Surrogate-model predictions

Task: estimate the ML-r2SCAN+rVV10 result for the SrS(100) [Fm-3m]/CdZnTe2(001) [P-4m2] [zincblende (100)] interface.
Answer: work of separation 0.67 J/m²

Q: What does ML-r2SCAN+rVV10 give for Al3Sc(111)/Nb2C(01−11) (remark: this method has passed no lab check, and failed one on pairs that react)?
A: The work of separation is 3.07 J/m².

Task: estimate the ML-r2SCAN+rVV10 result for C2/c Y2GeO5(20-1) on R-3m YOF(0001).
Answer: work of separation 1.18 J/m²

Q: What does ML-r2SCAN+rVV10 give for the SnO2(100) [P42/mnm]/MgTiO3(10-14) [R-3] interface?
A: The work of separation is 1 J/m².

Task: estimate the ML-r2SCAN+rVV10 result for the Mn2Au(001) [I4/mmm]/RuGa2(111) [Fddd] interface (remark: this method failed a lab check: work of separation).
Answer: work of separation 2.97 J/m²

Q: What does ML-r2SCAN+rVV10 give for R-3c LaCuO3(11-20) on P4/mmm NbRu(101)?
A: The work of separation is 5.13 J/m².

Q: What does ML-r2SCAN+rVV10 give for Fm-3m Rh2P(111) on Pm-3n V3Si(100)?
A: The work of separation is 4.02 J/m².

Q: What does ML-r2SCAN+rVV10 give for the PaAs2(001) [P4/nmm]/Cr3C(011) [Pnma] interface?
A: The work of separation is 3.12 J/m².

Task: estimate the ML-r2SCAN+rVV10 result for the ScPt3(100) [Pm-3m]/BaTiO3(100) [P4mm] interface (remark: this method failed a lab check: work of separation).
Answer: work of separation 2.52 J/m²

Q: What does ML-r2SCAN+rVV10 give for the YScO3(001) [Pnma]/Ga2AsP(112) [P-4m2] [zincblende (110)] interface?
A: The work of separation is 1.62 J/m².

Q: What does ML-r2SCAN+rVV10 give for F-43m SiC(111)B on P63/mmc LiO(0001)?
A: The work of separation is 3.53 J/m².

Task: estimate the ML-r2SCAN+rVV10 result for the Ga2Te5(121) [I4/m]/HgCdO2(11-1) [C2/m] interface.
Answer: work of separation 0.65 J/m²

Task: estimate the ML-r2SCAN+rVV10 result for P63/mmc Mg(0001) on R-3m Ba3Nb2O8(0001) (remark: this method failed a lab check: work of separation).
Answer: work of separation 0.48 J/m²

Q: What does ML-r2SCAN+rVV10 give for the NbP(001) [I41md]/PtO2(010) [Pnnm] interface (remark: this method failed a lab check: work of separation)?
A: The work of separation is 5.19 J/m².

Task: estimate the ML-r2SCAN+rVV10 result for the LuPd(100) [Pm-3m]/Pd3Sn(110) [Pm-3m] interface.
Answer: work of separation 4.22 J/m²

Q: What does ML-r2SCAN+rVV10 give for Pm-3m TiTc(100) on Pm-3m ScF3(100) (remark: this method failed a lab check: work of separation)?
A: The work of separation is 0.58 J/m².

Task: estimate the ML-r2SCAN+rVV10 result for the Ta2Si(112) [I4/mcm]/Cu3Al(100) [Pmmn] interface.
Answer: work of separation 3.48 J/m²

Q: What does ML-r2SCAN+rVV10 give for the Al(111) [Fm-3m]/Bi4Si3O12(100) [I-43d] interface (remark: this method failed a lab check: work of separation)?
A: The work of separation is 1.54 J/m².

Q: What does ML-r2SCAN+rVV10 give for I-42d ZnSnP2(100) on F-43m ZnS(100)?
A: The work of separation is 0.87 J/m².

Q: What does ML-r2SCAN+rVV10 give for the AlB2(0001) [P6/mmm]/Cu(110) [Fm-3m] interface?
A: The work of separation is 3.26 J/m².

Task: estimate the ML-r2SCAN+rVV10 result for the NdOCl(001) [P4/nmm]/CuAlO2(10-10) [P63/mmc] interface.
Answer: work of separation 0.31 J/m²

Task: estimate the ML-r2SCAN+rVV10 result for the NbN(10-10) [P-6m2]/PtAs2(110) [Pa-3] interface (remark: this method failed a lab check: work of separation).
Answer: work of separation 1.06 J/m²

Q: What does ML-r2SCAN+rVV10 give for Cmcm ScGe(111) on Pm-3m MgAu(110)?
A: The work of separation is 1.68 J/m².

Task: estimate the ML-r2SCAN+rVV10 result for the BaCeO3(010) [Pnma]/CaTe(100) [Fm-3m] interface.
Answer: work of separation 0.94 J/m²

Task: estimate the ML-r2SCAN+rVV10 result for the MgSc2S4(100) [Fd-3m]/Ga4GeO8(20-1) [C2/m] interface.
Answer: work of separation 1.45 J/m²

Task: estimate the ML-r2SCAN+rVV10 result for the Ta(110) [Im-3m]/PtF4(010) [Fdd2] interface (remark: this method failed a lab check: work of separation).
Answer: work of separation 6.17 J/m²

Q: What does ML-r2SCAN+rVV10 give for the V2MoO8(010) [Cmm2]/ZnS(10-10) [P63mc] interface?
A: The work of separation is 0.98 J/m².

Q: What does ML-r2SCAN+rVV10 give for Pnma ZrGe(001) on Pnma SnSe(100) (remark: this method failed a lab check: work of separation)?
A: The work of separation is 0.84 J/m².

Task: estimate the ML-r2SCAN+rVV10 result for the IrF3(10-14) [R-3c]/KZnF3(110) [Pm-3m] interface.
Answer: work of separation 1.8 J/m²

Q: What does ML-r2SCAN+rVV10 give for the Ir2Si(010) [Pnma]/Ni2In3(10-10) [P-3m1] interface?
A: The work of separation is 3.01 J/m².

Task: estimate the ML-r2SCAN+rVV10 result for Fm-3m PtSn2(111) on R-3m Ti8C5(0001).
Answer: work of separation 2.99 J/m²

Q: What does ML-r2SCAN+rVV10 give for P63/mcm Zr5Ge3(10-10) on P-43m Cu3TaSe4(110) (remark: this method failed a lab check: work of separation)?
A: The work of separation is 2.04 J/m².